Calculated results with some random noise added

| formula | space group | system | functional | remark | result |
|---|---|---|---|---|---|
| HfZrO4 | Pc | Si on Hf's site next to W on Hf's site, an ordered alloy | approximate HSE | - | (+1/+2) double donor level above the valence band 3.1 eV |
| w-AlN | - | S–vacancy complex (S_N–V_Al) | approximate HSE | S_N–v_Al can rearrange into a lower defect; v_Al can rearrange into a lower defect | Eb for neutral defects (positive means attraction) 6.15 eV |
| diamond cubic Si | Fd-3m, No. 227 | As–Ni complex (As_Si–Ni_i) | approximate HSE | As_Si–Ni_i(0) is lower with its parts further apart | Eb for neutral defects (positive means attraction) 0.28 eV |
| 2H-MoS2 | P63/mmc, No. 194 | N–Re complex (N_S–Re_Mo) | approximate HSE | the donor level of Re_Mo is probably too deep | Eb for Fermi energy at the conduction band edge (positive means attraction) 0.06 eV |
| SiGe | F-43m | P migration by the interstitial mechanism, ordered zinc-blende, charge +1 | approximate r²SCAN | - | energy barrier for three-dimensional migration 0.18 eV |
| monoclinic HfO2 | - | Sc–H complex (Sc_Hf–H_i) | approximate HSE | - | (−2/0) transition level below the conduction band 1.21 eV |
| cubic BAs | - | Be–vacancy complex (Be_B–V_As) | approximate HSE | Be_B–v_As(-1) can rearrange into a lower defect; Be_B–v_As can rearrange into a lower defect | (−1/0) acceptor level below the conduction band 0.62 eV |
| MgO | Fm-3m | Li on Mg's site next to a vacancy of O | approximate HSE | - | Eb for Li_Mg′ + V_O× → (Li_Mg-V_O)′ (positive means attraction) -0.13 eV |
| rhombohedral AlLaO3 | R-3c, No. 167 | N–vacancy complex (N_O–V_O) | approximate HSE | - | Eb for Fermi energy at the conduction band edge (positive means attraction) 0.44 eV |
| InGaZnO4 | P2/m | Sn on In's site next to W on In's site, an ordered alloy | approximate HSE | at or just beyond a band edge in HSE06 | (+1/+2) double donor level above the valence band 3.63 eV |
| 4H-SiC | P63mc | Mg on Si's site next to Mg on Si's site | approximate HSE | Mg_Si–Mg_Si can rearrange into a lower defect | (−2/−1) double acceptor level above the valence band 1.31 eV |
| m-ZrO2 | - | N–H complex (N_O–H_i) | approximate HSE | - | (−2/0) transition level above the valence band 4.98 eV |
| zincblende GaP | F-43m, No. 216 | Zn–vacancy complex (Zn_Ga–V_Ga) | approximate HSE | Zn_Ga–v_Ga(-1) can rearrange into a lower defect; the host may rearrange around Zn_Ga–v_Ga(-1); the host may rearrange around Zn_Ga–v_Ga(-2); Zn_Ga–v_Ga can rearrange into a lower defect | (−2/−1) double acceptor level above the valence band 1.09 eV |
| diamond (C) | - | N–N complex (N_C–N_C) | approximate HSE | - | Eb for N_C× + N_C• → (N_C-N_C)• (positive means attraction) 1.77 eV |
| alpha-quartz SiO2 | P3221, No. 154 | F–H complex (F_O–H_i) | approximate HSE | - | (0/+2) transition level above the valence band 2.83 eV |
| ZnO | P63mc, No. 186 | diffusion of O-site S via O vacancies, wurtzite, q=0 | approximate r²SCAN | In r2SCAN, at the highest saddle, a mostly filled level lies 0.18 eV above the host's conduction edge, so with that method's gap the defect may not hold this charge there | migration barrier within the (0 0 1) plane 2.47 eV |
| wurtzite GaN | P63mc | C on N's site next to Mg on Ga's site | approximate HSE | - | Eb for neutral defects (positive means attraction) 0.6 eV |
| Mo | Im-3m, No. 229 | diffusion of Mo-site Sn via Mo vacancies, bcc | approximate r²SCAN | - | energy barrier for three-dimensional migration 2.07 eV |
| alpha-Al2O3 | R-3c, No. 167 | C–Ca complex (C_O–Ca_Al) | approximate HSE | C_O–Ca_Al(+5) may not be converged; the host may rearrange around C_O–Ca_Al(+3) | (+3/+5) transition level above the valence band 1.86 eV |
| monoclinic Ga2O3 | - | Li–Li complex (Li_Ga–Li_Ga) | approximate HSE | the host may rearrange around Li_Ga–Li_Ga(+2); the host may rearrange around Li_Ga–Li_Ga(+1) | (+1/+2) double donor level above the valence band 1.12 eV |
| cubic InP | F-43m, No. 216 | Zn–Zn complex (Zn_In–Zn_In) | approximate HSE | the host may rearrange around Zn_In–Zn_In(0) | Eb for neutral defects (positive means attraction) -0.26 eV |
| CdTe | F-43m, No. 216 | Al_i migration, zinc-blende, q=+1 | approximate r²SCAN | - | energy barrier for three-dimensional migration 0.97 eV |
| hexagonal La2O3 | P-3m1, No. 164 | F–vacancy complex (F_O–V_La) | approximate HSE | F_O–v_La can rearrange into a lower defect; a level of F_O(0) may be missing | Eb for F_O× + V_La′′′ → (F_O-V_La)′′′ (positive means attraction) 0.26 eV |
| BN | F-43m | vanadium migration by the interstitial mechanism, zinc-blende, charge +2, unpaired electrons: 3 | approximate r²SCAN | If the spin changes on the way, to 1 unpaired electrons, the barrier in r2SCAN could be as low as 1.42 eV; If the spin changes on the way, to 1 unpaired electrons, the barrier in HSE06 could be as low as 1.44 eV | energy barrier for three-dimensional migration 2.37 eV |
| wurtzite BeO | P63mc | vacancy of Be next to a vacancy of O | approximate HSE | - | Eb for V_Be′′ + V_O• → (V_Be-V_O)′ (positive means attraction) 2.74 eV |
| HfSiO4 | I41/amd | F on O's site next to interstitial H | approximate HSE | some electrons of F_O–H_i(-4) may be the host's own; the host may rearrange around F_O(-1) | Eb for F_O′ + H_i′ + 2 e⁻ → (F_O-H_i)′′′′ (positive means attraction) -0.05 eV |
| WS2 | P63/mmc | Zn migration by the interstitial mechanism, bulk 2H, charge 0 | approximate r²SCAN | - | migration barrier within the (0 0 1) plane 0.74 eV |
| TiSi2 | Fddd, No. 70 | diffusion of Ti-site Ge via Ti vacancies, C54 | approximate r²SCAN | - | migration barrier along [1 0 -1] 2.9 eV |
| TaN | P-6m2, No. 187 | diffusion of N-site As via N vacancies, WC-type | approximate r²SCAN | - | migration barrier within the (0 0 1) plane 5.29 eV |
| sinoite (Si2N2O) | - | F–F complex (F_O–F_O) | approximate HSE | - | Eb for F_O′ + F_O• → (F_O-F_O)× (positive means attraction) 0.41 eV |
| cubic Sc2O3 | - | H–H complex (H_i–H_i) | approximate HSE | - | (0/+2) transition level above the valence band 3.14 eV |